amorphous Si74Nb14Sr10Ga2 oxide by ML-r2SCAN+rVV10 (remark: a learned potential made the glass) => energy of formation from the elements -2.98 eV/atom
YbLuSe3 (space group Cc), neutral Se vacancy, Se-rich by ML-r2SCAN => defect formation enthalpy ΔHf 1.45 eV
K0.5Ag0.5NbO3/Ba0.5Sr0.5Zr0.75Sn0.25O3 on GdScO3(001) by an ML model of a dielectric-dependent hybrid + spin-orbit coupling (remark: this method failed a lab check) => Ec(Ba0.5Sr0.5Zr0.75Sn0.25O3) - Ec(K0.5Ag0.5NbO3) 2.62 eV
monoclinic LiSn(NH2)3(010) surface (space group P21/c) by ML-r2SCAN+rVV10 => IP 4.67 eV